Surrogate-model predictions

compound  space group  system  method  remark  result
α-tin monoxide  -  magnesium–manganese complex (Mg_{Sn}–Mnᵢ)  ML-predicted DFT-HSE06  shallow levels aren't counted  transition level ε(+1/0) measured from the VBM 0.52 eV
zinc blende boron arsenide  -  phosphorus–zirconium complex (P_{B}–Zr_{B})  ML-estimated DFT-HSE06  shallow levels aren't counted  transition level ε(+1/0) measured from the VBM 1.81 eV
ferroelectric orthorhombic hafnia  -  carbon–sodium complex (Cᵢ–Naᵢ)  surrogate DFT-HSE06  shallow levels aren't counted  transition level ε(-1/-3) measured from the VBM 5.77 eV
disilicon dinitride oxide (Si₂N₂O)  Cmc2₁, No. 36  oxygen–sulfur complex (O_{N}–S_{N})  ML-estimated DFT-HSE06  shallow levels aren't counted  transition level ε(0/-2) measured from the VBM 5.39 eV
monoclinic zirconium dioxide  -  tantalum incorporated on the zirconium sublattice complexed with vanadium in an interstitial position  ML-predicted DFT-HSE06  shallow levels aren't counted  transition level ε(+3/+2) measured from the VBM 2.94 eV
aluminum nitride (AlN)  -  selenium–vacancy complex (Se_{N}–V_{Al})  ML-predicted DFT-HSE06  shallow levels aren't counted  transition level ε(+3/+2) measured from the VBM 0.07 eV
rhombohedral perovskite LAO  -  copper–lutetium complex (Cu_{La}–Lu_{Al})  ML-estimated DFT-HSE06  shallow levels aren't counted  transition level ε(0/-1) measured from the VBM 1.14 eV
MgO  Fm-3m  Sb on Mg's site next to interstitial Fe  estimated DFT-HSE06  shallow levels aren't counted  transition level ε(+5/+4) measured from the VBM 1.84 eV
tetragonal SrTiO3  I4/mcm  Al on Ti's site next to Ga on O's site  estimated DFT-HSE06  shallow levels aren't counted  transition level ε(0/-1) measured from the VBM 2.5 eV
beta-gallium(III) oxide  -  antimony–zirconium complex (Sb_{Ga}–Zr_{Ga})  ML-estimated DFT-HSE06  shallow levels aren't counted  transition level ε(+3/+1) measured from the VBM 2.98 eV
4H-silicon carbide  -  chlorine–fluorine complex (Cl_{C}–F_{C})  ML-DFT-HSE06  shallow levels aren't counted  transition level ε(+2/+1) measured from the VBM 2.2 eV
C  Fd-3m  Be on C's site next to Ti on C's site  surrogate DFT-HSE06  shallow levels aren't counted  transition level ε(-1/-2) measured from the VBM 4.83 eV